Estimates for ideal, clean interfaces

With estimated r2SCAN+rVV10, we obtain for Pnnm PtGe2(010) on I41/amd Mo2N(001) a work of separation W_sep of 2.51 J m-2.

Calculations on MgAg(111) on top of Bi2Ru2O7(111) with estimated r2SCAN+rVV10 yield a work of separation W_sep of 2.44 J m-2.

With estimated r2SCAN+rVV10, we obtain for PtGeSe(010) on top of Cu2CdSnTe4(001) a work of separation W_sep of 0.76 J m-2.

With estimated r2SCAN+rVV10, we obtain for Zr5Al3C(10-10) on top of ScPt3(110) a work of separation W_sep of 4.84 J m-2.